Machine-learning estimates, not calculations

Within ML-predicted HSE06, an extra H atom between lattice sites directly beside the Si monovacancy in α-quartz SiO2 (remark: shallow levels aren't counted) is found to have a ε(+1/0) referenced to the valence band edge of 2.2 eV.
Within ML-estimated HSE06, Ba at an Al site next to an O atom at an interstitial site in sapphire (Al2O3) is found to have a complex binding energy for total charge -3 of 0.05 eV.